Estimates, from a fitted model

# ML-estimated band gap [eV]; ML-estimated Debye temperature [K]; ML-estimated incompressibility [GPa]; ML-estimated highest phonon frequency [wavenumbers]; ML-estimated melting point [K]
ruthenium palladium sulfide (Ru0.96Pd0.04S1.97): 1.31 533 188 457 1833
AsBrCu6S5: 1.50 273 67 380 1065
iron magnesium molybdenum oxide (FeMgMo3O8): 1.05 483 157 790 1529
gallium copper sulfide (Ga2Cu2S5): 1.96 319 75 389 1258
Fe0.03Co0.97PtC4N4: 3.32 241 38.2 2369 733
Cu0.07Ag0.93I [F-43m]: 2.70 106 25.7 142 731
NaS6Sb2Y: 1.68 235 33.2 361 972
Ag3O7Sb3Tl2: 2.48 180 32.4 634 874
rubidium gallium selenide (RbGaSe2): 2.71 174 23.8 273 1065
yttrium gadolinium tin oxide (Y0.4Gd1.6Sn2O7) [Fd-3m, cubic]: 4.89 500 193 750 2155
S0.57Te0.43: 1.61 167 15.6 347 548
barium manganese hydride (BaMnH9): 2.61 346 27.2 2015 699
gallium gold selenide (Ga1.7Au0.3Se2.01): 1.87 213 46.4 293 1144
Mn0.2075Cr0.6225Ge0.93Bi1.99Te5: 0.17 162 37.7 188 861
H2O6Se2Zn: 4.92 299 34.1 1696 669
B3KO7Si [Pna2_1, orthorhombic]: 7.31 594 53 1451 1244
K1.9Tl0.1In3AgTe6 [C2/c]: 1.26 146 20.4 192 893
rubidium lutetium silver bromide (Rb2LuAgBr6): 4.10 135 21.3 202 933
TlNi2BBr2O3: 2.94 206 34.6 1212 1135
Mg0.85Ni0.15O: 4.66 866 165 565 2568
rubidium zinc platinum selenide (Rb2ZnPt3Se8) [P2_12_12_1, orthorhombic]: 1.22 168 29.4 252 989
LiHoSe2: 2.77 247 44.3 242 1720
FeBr2.55I0.45: 1.97 139 14.9 285 612
Na2S4SiZn: 3.83 292 36.3 551 1147